Approximate values from a learned model for known or invented materials:

With ML-r2SCAN with HSE06's shift, we obtain for amorphous SiO₂-B₂O₃-TeO₂ (molar ratio 70.4:11.7:17.9) (remark: a learned potential made the glass; this method failed a lab check) a predicted Tauc bandgap E_g of 4.67 eV.
Calculations on amorphous Si24S68Se8 with ML-r2SCAN with HSE06's shift (remark: a learned potential made the glass; this method failed a lab check) yield a predicted Tauc bandgap E_g of 2.71 eV.